Surrogate-model predictions

At the surrogate HSE level, the B–N complex (B_Hf–N_i) in polar orthorhombic hafnium(IV) oxide [Pca2_1] shows an association energy (neutral defects, > 0 is attractive) of 3.23 eV.